Task: estimate the ML-r2SCAN result for Ca9Sn3O2 (P4/mmm).
Answer: total (electronic + ionic) dielectric constant 25.9

Task: estimate the ML-HSE06 result for GeMoSe₅ (P2₁).
Answer: predicted electronic band gap 1.68 eV

Task: estimate the ML-r²SCAN+rVV10 result for amorphous Fe91Te9 oxynitride with 6% N (remark: a learned potential made the glass).
Answer: E-modulus 93 GPa

Q: What does ML-HSE06 give for Sn₂Te₃ (Pnma)?
A: The formation enthalpy is -0.21 eV per atom.